ML-DD-RSH-CAM predicts that Si on Al's site in CuAlS2 (space group P-4m2) (remark: further charges may be stable) has a charge-state transition level (0/-) referenced to the VBM of 2.81 eV. ML-DFT (PBEsol) predicts that BaInRuO5 (space group P42/nmc) has an estimated E_g of 0.26 eV. ML-HSE06+SOC predicts that a GaSb0.1875As0.8125/MgS heterostructure on Al0.1875Ga0.8125Sb(001) (remark: this method failed a lab check) has a valence-band edge of GaAs0.8125Sb0.1875 above that of MgS of 2.32 eV. ML-HSE06 hybrid DFT gives amorphous scandium silicon oxynitride (Si/(Sc+Si) = 0.46, N/(N+O) = 0.3) (remark: a learned potential made the glass) an estimated bandgap with tail states of 4.17 eV. ML-r2SCAN+rVV10 predicts that orthorhombic SrCuCrS3 (space group #63) has a hole eff. mass of 1.07 m0. ML-HSE06 hybrid DFT predicts that a-Te0.57Se0.26S0.09Ga0.08 (remark: a learned potential made the glass) has an estimated E_g excluding tail states of 1.33 eV. ML-r2SCAN meta-GGA predicts that rhombohedral InBi4S8 (space group #160) has a formation energy from the elements of -0.36 eV atom⁻¹. ML-HSE06+SOC predicts that an Al0.3125In0.6875P/GaP0.1875As0.8125 heterostructure on GaAs(110) (remark: this method failed a lab check) has a valence-band edge of In0.6875Al0.3125P above that of GaAs0.8125P0.1875 of -0.44 eV. ML-HSE06 hybrid DFT gives monoclinic SrYBS4 (space group #11) an optical dielectric constant of 5.24. ML-r2SCAN meta-GGA predicts that a neutral silver vacancy in cubic Ag3Sn2C3P6 (space group #217) (Ag-rich) has a defect formation enthalpy ΔH_f of 0.44 eV. ML-r2SCAN meta-GGA gives triclinic cesium hydrogen monofluorophosphate (CsHPO3F) (space group #2) a hole eff. mass of 17.0 m0. ML-r2SCAN+rVV10 gives cubic Au(111) on top of cubic ScSe(100) (remark: this method failed a lab check) an ideal work of separation of 1.70 J/m^2.